# Approximate values from a learned model for materials that may not exist

With ML-r²SCAN, we obtain for Ca5Ga4Cu5Si6Ni5 in P2_1/m a universal anisotropy of 0.262. Calculations on MgIrY2 in Cmcm with ML-r²SCAN yield a universal anisotropy of 0.76.